Machine-learning estimates, not calculations

In$_{Mo}$-H$_{i}$ in 2H-molybdenum disulfide was studied in estimated HSE06 hybrid DFT, where its binding energy (positive if they attract) (In_Mo(-2) + H_i(+1) → In_Mo–H_i(-1)) equals 1.16 eV. Mg$_{Hf}$-Na$_{Hf}$ in m-hafnium oxide was studied in estimated HSE06 hybrid DFT, where its binding energy (positive if they attract) (Fermi level at the conduction band's bottom) equals -1.1 eV. Hf$_{Si}$-K$_{i}$ in β-silicon nitride was studied in ML-HSE06 hybrid DFT, where its binding energy (positive if they attract) (between neutral defects) equals 1.76 eV. Within estimated HSE06 hybrid DFT, Y on Zn's site next to interstitial Li in wurtzite ZnO (P63mc) is found to have a binding energy (positive if they attract) (between neutral defects) of -0.39 eV. Cd$_{Ga}$-La$_{Ga}$ in zinc-blende gallium phosphide (F-43m) was studied in ML-predicted HSE06 hybrid DFT, where its binding energy (positive if they attract) (between neutral defects) equals 0.16 eV. Zr$_{Zn}$-H$_{i}$ in zinc-blende ZnS was studied in ML-estimated HSE06 hybrid DFT, where its binding energy (positive if they attract) (Zr_Zn(+1) + H_i(-1) → Zr_Zn–H_i(0)) equals 1.17 eV. Se$_{Si}$-Be$_{i}$ in diamond cubic silicon (Fd-3m) was studied in ML-HSE06 hybrid DFT, where its binding energy (positive if they attract) (Se_Si(+1) + Be_i(0) → Se_Si–Be_i(+1)) equals 0.79 eV. Within ML-predicted HSE06 hybrid DFT, Ni$_{Si}$-S$_{Si}$ in zinc-blende SiGe (F-43m) (ordered alloy) is found to have a binding energy (positive if they attract) (Ni_Si(-1) + S_Si(+2) → Ni_Si–S_Si(+1)) of 0.7 eV. Hf$_{In}$-Y$_{In}$ in bixbyite indium oxide (Ia-3) was studied in ML-HSE06 hybrid DFT, where its binding energy (positive if they attract) (Hf_In(+1) + Y_In(0) → Hf_In–Y_In(+1)) equals 0.07 eV. Y$_{Al}$-N$_{i}$ in theta-alumina (C2/m) was studied in surrogate HSE06 hybrid DFT, where its binding energy (positive if they attract) (between neutral defects) equals 0.22 eV. Hf$_{Sn}$-Fe$_{i}$ in rutile tin dioxide (P4$_{2}$/mnm) was studied in ML-predicted HSE06 hybrid DFT, where its binding energy (positive if they attract) (Hf_Sn(0) + Fe_i(+2) → Hf_Sn–Fe_i(+2)) equals 0.31 eV. Al$_{Si}$-F$_{i}$ in sinoite (disilicon dinitride oxide) was studied in surrogate HSE06 hybrid DFT, where its binding energy (positive if they attract) (Al_Si(-1) + F_i(-3) → Al_Si–F_i(-4)) equals -1.2 eV. Within ML-predicted HSE06 hybrid DFT, Al$_{Sr}$-Cu$_{i}$ in antiferrodistortive strontium titanate is found to have a binding energy (positive if they attract) (between neutral defects) of 0.49 eV. Cu$_{Hf}$-Mg$_{Hf}$ in HZO (Pc) (ordered alloy) was studied in surrogate HSE06 hybrid DFT, where its binding energy (positive if they attract) (Cu_Hf(0) + Mg_Hf(0) → Cu_Hf–Mg_Hf(0)) equals 1.46 eV. Ca$_{Sc}$-Zr$_{Sc}$ in bixbyite scandium oxide was studied in ML-estimated HSE06 hybrid DFT, where its binding energy (positive if they attract) (between neutral defects) equals 4.93 eV. Br$_{O}$-N$_{O}$ in periclase (magnesium oxide) was studied in surrogate HSE06 hybrid DFT, where its binding energy (positive if they attract) (Fermi level at mid-gap) equals 0.54 eV.